Properties predicted by machine learning for materials that may not exist.

Within ML-HSE06+SOC, the GaPSb (62.5% Sb)–Al$_{0.0625}$Ga$_{0.9375}$As$_{0.8125}$P$_{0.1875}$ heterointerface on a (001) GaAs substrate (remark: this method failed a lab check) is found to have a valence band step from Al$_{0.0625}$Ga$_{0.9375}$As$_{0.8125}$P$_{0.1875}$ to GaP$_{0.375}$Sb$_{0.625}$ of 0.8 eV. Within ML-DFT-r2SCAN, In$_{2}$PdPt$_{2}$Sc$_{3}$Sn (space group Amm2) is found to have a shear modulus G of 50 GPa.